Formula, Theory, Remark, Formation energy [eV/atom]
"a-Si-Y-O-N (cation ratio Si:Y = 62:38, N/(N+O) = 0.3)", ML-r²SCAN, a learned potential made the glass, -2.65
"a-Si-Sc-O-N (cation ratio Si:Sc = 96:4, N/(N+O) = 0.12)", ML-r²SCAN, a learned potential made the glass, -2.66
"a-As–Se–S (37 at.% As, 23 at.% Se and 40 at.% S)", ML-r2SCAN+D3, a learned potential made the glass, -0.03
"a-Si–Sb–Te–Se (6 at.% Si, 62 at.% Sb, 16 at.% Te and 16 at.% Se)", ML-r2SCAN+D3, a learned potential made the glass, -0.02